Estimates, from a fitted model

Table. ML-estimated band gap energy [eV].
Cu1.9Li0.1PbO2 (C2/c, No. 15) 1.91
FeAsSe3 0.78
SnS0.2Te0.8 0.32
RbZrCuTe2.1Se0.9 0.47
PbO0.98Si0.02SNCl 3.09
Tm(InS2)3 1.26
RbB11Cl11 (P21, No. 4) 5.04
Cu0.95GeLa3Rb0.05Se7 1.97
ZnV1.94Cr0.06O6 1.98
RbMoF7 4.24
Rb0.01Cs1.99TeBr6 2.21
NaHf2N3 2.69
tellurium diiodide (TeI2) 1.48
TbY2In3Se9 1.40
CsAlSe2 3.70
In0.3Tb0.7Ag1.75Sb5.75Se11 0.86
BiZnAsO 0.66
MnMo3Pb4O13 2.37
CoAgS2 0.99
Sr2Mg2Fe12O22 1.98
Cl6Cs2NaP 3.55
Rb0.5Cs0.5Er2Ag3Te5 1.26
Na0.3Li2.7CoO3 1.90
Br0.75Cl0.25F3 3.80